Properties predicted by machine learning for possibly hypothetical materials (not simulated directly):

a-Ga0.8Zn0.13Sn0.07O1.47 by ML-r2SCAN (remark: a learned potential made the glass) => static k value 11.8
a-P0.6Sn0.4O2.3 by ML-r2SCAN (remark: a learned potential made the glass) => static k value 7.7
amorphous aluminum yttrium lanthanum oxynitride (Y/(Al+Y+La) = 0.14, La/(Al+Y+La) = 0.13, N/(N+O) = 0.07) by ML-r2SCAN (remark: a learned potential made the glass) => static k value 12.4
a-Te0.71Ti0.29O2 by ML-r2SCAN (remark: a learned potential made the glass) => static k value 24.1
a-Ta0.46Si0.36Mg0.18O2.05 by ML-r2SCAN (remark: a learned potential made the glass) => static k value 10.3
a-Si0.69Hf0.24Ta0.07O2.03 by ML-r2SCAN (remark: a learned potential made the glass) => static k value 6.28
amorphous Ge33S41As26 by ML-r2SCAN (remark: a learned potential made the glass) => static k value 12.2
a-Mg0.84Ti0.16O1.16 by ML-r2SCAN (remark: a learned potential made the glass) => static k value 12.6